ML-r2SCAN gives (Cs,Sr)Ox-inserted amorphous SiO₂/HfO₂ (inserted cations: 75% Cs, 25% Sr) (remark: a learned potential made the glass; this method failed a lab check; the HfO2 is largely crystalline) a threshold-voltage change (ΔVTH) of -2.056 V.